These calculated values have been blurred a little, so none is exact

β-Ga2O3 (C2/m), complex of Ca substituting for Ga and an O vacancy by approximate HSE06 => charge-conserving binding energy for Ca_Ga(-1) + v_O(0) → Ca_Ga–v_O(-1) 0.17 eV